Surrogate-model predictions

- tetragonal Nb3Si(110) deposited on tetragonal V5Si3(101): ML-r2SCAN+rVV10 interface separation energy 4.88 J/m^2
- body-centered tetragonal In(101) deposited on rhombohedral AlF3(0001): ML-r2SCAN+rVV10 (remark: this method failed a lab check: work of separation) interface separation energy 0.19 J/m^2
- L10 MnPt(110) deposited on trigonal Ho2O2Se(0001): ML-r2SCAN+rVV10 (remark: this method failed a lab check: work of separation) interface separation energy 1.69 J/m^2
- fcc Ni(110) deposited on cubic Rb2PtCl6(111): ML-r2SCAN+rVV10 (remark: this method failed a lab check: work of separation) interface separation energy 1.25 J/m^2